| crystal | functional | remark | result |
|---|---|---|---|
| AlAs<sub>0.0625</sub>P<sub>0.1875</sub>Sb<sub>0.75</sub>/indium phosphide heterojunction on a (001) AlAs<sub>0.75</sub>Sb<sub>0.25</sub> substrate | ML-HSE06+SOC | this method failed a lab check | CBO (InP relative to AlAs<sub>0.0625</sub>P<sub>0.1875</sub>Sb<sub>0.75</sub>) -0.4 eV |
| In<sub>0.4375</sub>Ga<sub>0.5625</sub>As<sub>0.75</sub>P<sub>0.25</sub>/In<sub>x</sub>Al<sub>1−x</sub>As (x = 0.125) heterojunction on a (001) GaAs substrate | ML-HSE06+SOC | this method failed a lab check | CBO (In<sub>0.125</sub>Al<sub>0.875</sub>As relative to In<sub>0.4375</sub>Ga<sub>0.5625</sub>As<sub>0.75</sub>P<sub>0.25</sub>) 0.4 eV |
| In<sub>0.75</sub>Al<sub>0.25</sub>P<sub>0.9375</sub>Sb<sub>0.0625</sub>/Al<sub>0.75</sub>Ga<sub>0.25</sub>As<sub>0.625</sub>P<sub>0.375</sub> heterojunction on a (110) GaAs substrate | ML-HSE06+SOC | this method failed a lab check | CBO (Al<sub>0.75</sub>Ga<sub>0.25</sub>As<sub>0.625</sub>P<sub>0.375</sub> relative to In<sub>0.75</sub>Al<sub>0.25</sub>P<sub>0.9375</sub>Sb<sub>0.0625</sub>) 0.1 eV |
| germanium/Si<sub>1−x</sub>Sn<sub>x</sub> (x = 0.0625) heterojunction on a (001) Si<sub>0.5625</sub>Ge<sub>0.4375</sub> substrate | ML-HSE06+SOC | this method failed a lab check | CBO (Si<sub>0.9375</sub>Sn<sub>0.0625</sub> relative to Ge) -0.5 eV |
| gallium antimonide/AlAs<sub>1−x</sub>Sb<sub>x</sub> (x = 0.8125) heterojunction on a (001) In<sub>0.25</sub>Al<sub>0.75</sub>Sb substrate | ML-HSE06+SOC | this method failed a lab check | CBO (AlAs<sub>0.1875</sub>Sb<sub>0.8125</sub> relative to GaSb) 0.4 eV |
| GaAs<sub>1−x</sub>P<sub>x</sub> (x = 0.125)/In<sub>0.0625</sub>Ga<sub>0.9375</sub>As<sub>0.875</sub>P<sub>0.125</sub> heterojunction on a (001) GaAs substrate | ML-HSE06+SOC | this method failed a lab check | CBO (In<sub>0.0625</sub>Ga<sub>0.9375</sub>As<sub>0.875</sub>P<sub>0.125</sub> relative to GaAs<sub>0.875</sub>P<sub>0.125</sub>) -0.1 eV |
| In0.5625Ga0.4375As0.0625Sb0.9375/AlAs0.1875Sb0.8125 on InAs(001) | ML-HSE06+SOC | this method failed a lab check | CBO (AlAs<sub>0.1875</sub>Sb<sub>0.8125</sub> relative to In<sub>0.5625</sub>Ga<sub>0.4375</sub>As<sub>0.0625</sub>Sb<sub>0.9375</sub>) 0.5 eV |
| Si<sub>1−x</sub>Ge<sub>x</sub> (x = 0.1875)/In<sub>x</sub>Al<sub>1−x</sub>As (x = 0.0625) heterojunction on a (001) Si substrate | ML-HSE06+SOC | this method failed a lab check | CBO (In<sub>0.0625</sub>Al<sub>0.9375</sub>As relative to Si<sub>0.8125</sub>Ge<sub>0.1875</sub>) 0.1 eV |
| In<sub>0.25</sub>Al<sub>0.1875</sub>Ga<sub>0.5625</sub>As/In<sub>x</sub>Al<sub>1−x</sub>P (x = 0.5) heterojunction on a (110) Ge substrate | ML-HSE06+SOC | this method failed a lab check | CBO (In<sub>0.5</sub>Al<sub>0.5</sub>P relative to In<sub>0.25</sub>Al<sub>0.1875</sub>Ga<sub>0.5625</sub>As) 0.1 eV |
| InAs<sub>1−x</sub>P<sub>x</sub> (x = 0.1875)/gallium antimonide heterojunction on a (001) InP substrate | ML-HSE06+SOC | this method failed a lab check | CBO (GaSb relative to InAs<sub>0.8125</sub>P<sub>0.1875</sub>) 0.9 eV |
| In<sub>0.3125</sub>Ga<sub>0.6875</sub>As<sub>0.25</sub>P<sub>0.75</sub>/In<sub>x</sub>Al<sub>1−x</sub>P (x = 0.5) heterojunction on a (001) GaAs substrate | ML-HSE06+SOC | this method failed a lab check | CBO (In<sub>0.5</sub>Al<sub>0.5</sub>P relative to In<sub>0.3125</sub>Ga<sub>0.6875</sub>As<sub>0.25</sub>P<sub>0.75</sub>) 0.0 eV |
| Al<sub>x</sub>Ga<sub>1−x</sub>N (x = 0.1875)/In<sub>x</sub>Ga<sub>1−x</sub>N (x = 0.1875) heterojunction on a (0001) GaN substrate | ML-HSE06+SOC | this method failed a lab check | CBO (In<sub>0.1875</sub>Ga<sub>0.8125</sub>N relative to Al<sub>0.1875</sub>Ga<sub>0.8125</sub>N) -0.7 eV |